{"formula": "ZrCu5 on N-terminated diamond(001)", "xc": "ML-r2SCAN with HSE06 band edges", "remark": "this method failed a lab check", "Schottky barrier Φn [eV]": 3.5}
{"formula": "Mg5Ga2 on β-Ga2O3(001)", "xc": "ML-r2SCAN with HSE06 band edges", "remark": "this method failed a lab check", "Schottky barrier Φn [eV]": 0.0}